Surrogate-model predictions

According to estimated HSE06, Cd atom at an interstitial site, q = +1 in Si [Fd-3m] (diamond-cubic) has a migration barrier of 0.57 eV.